Predictions of a model fitted to DFT for real and hypothetical materials (not calculations).

With ML-r²SCAN, we obtain for ZrZnGa [P-6m2, no. 187] a plasma frequency ωp of 4.0 eV. With ML-r2SCAN+rVV10, we obtain for lithium tantalate (10−10) (lithium niobate type) covered by lead(001) (remark: this method failed a lab check) a separation work of 0.3 J m-2. With ML-r²SCAN, we obtain for HfFeCu2 [Fm-3m, no. 225] a ΔEf of 0.0 eV atom⁻¹. Calculations on a-Sn0.79Zr0.15Ga0.06O1.97 with ML-r²SCAN (remark: a learned potential made the glass) yield an ε(0) of 15. With ML-HSE, we obtain for C14H16NiTi2O6 [P21/c, no. 14] a predicted Eg of 3.3 eV. Calculations on Sm7Ta2SnB14Pt14 [R-3m, no. 166] with ML-r²SCAN yield a ΔEf of -0.8 eV atom⁻¹. Calculations on LuV31C31H [I4mm, no. 107] with ML-r²SCAN yield a plasma frequency ωp of 3.5 eV. Calculations on NaNdSe2 [R-3m] with ML-r2SCAN+rVV10 (remark: without LO-TO splitting) yield a highest-frequency Γ mode without LO–TO splitting of 189 cm⁻¹.